Surrogate-model predictions

With surrogate HSE06, we obtain for the nearest-neighbour configuration of Nb on the Hf sublattice and substitutional Li on the Hf site in monoclinic HfO2 (remark: shallow levels aren't counted) a E(-2/-3) − E_VBM of 4.53 eV. Calculations on Sb substituting for Zr in the first coordination shell of substitutional Ga on the Zr site in monoclinic ZrO2 (P21/c) with estimated HSE06 yield a stabilization energy of the pair in Ga_Zr(-1) + Sb_Zr(-1) → Ga_Zr–Sb_Zr(-2) of 0.11 eV.